Surrogate-model predictions

P6/mmm YB2 (10-10) on P-3m1 MgBr2 (0001)
functional: ML-estimated r2SCAN+rVV10
remark: this method failed a lab check: work of separation
interfacial work of separation: 0.5 J/m²

Fm-3m Ag (111) on Fm-3m Tl2PtCl6 (111)
functional: ML-estimated r2SCAN+rVV10
remark: this method failed a lab check: work of separation
interfacial work of separation: 0.86 J/m²

Pm-3m FeRh (100) on Pmmn Cu3Al (021)
functional: ML-estimated r2SCAN+rVV10
interfacial work of separation: 3.42 J/m²

Im-3m V(100) on P41212 Ti5Si4(101)
functional: ML-estimated r2SCAN+rVV10
interfacial work of separation: 4.24 J/m²

P213 PtAl (110) on Fd-3m Y2Ti2O7 (110)
functional: ML-estimated r2SCAN+rVV10
remark: this method failed a lab check: work of separation
interfacial work of separation: 1.67 J/m²

P63/mmc AuSn (10-11) on C2/c LaNbO4 (010)
functional: ML-estimated r2SCAN+rVV10
remark: this method failed a lab check: work of separation
interfacial work of separation: 0.54 J/m²

R-3m Bi2Te3(0001) on R-3m LaCuO2(01-12)
functional: ML-estimated r2SCAN+rVV10
interfacial work of separation: 0.42 J/m²

P63/mmc Pt2B (0001) on Fm-3m Ir2P (111)
functional: ML-estimated r2SCAN+rVV10
interfacial work of separation: 3.55 J/m²